Task: estimate the ML-r²SCAN+SOC result for FrTaBr6 (space group C2/c).
Answer: spin-splitting parameter α of the valence band 0.0000 eV Å

Task: estimate the ML-r²SCAN+SOC result for K$_2$SiTeO$_6$ (space group No. 146).
Answer: spin-splitting parameter α of the valence band 0.0884 eV Å

Q: What does ML-r²SCAN+SOC give for NaRbGeTeS$_2$ (space group No. 2)?
A: The spin-splitting parameter α of the valence band is 0.0000 eV Å.

Q: What does ML-r²SCAN+SOC give for C$_{14}$H$_{14}$Br$_2$N$_4$La (space group No. 13)?
A: The spin-splitting parameter α of the valence band is 0.0000 eV Å.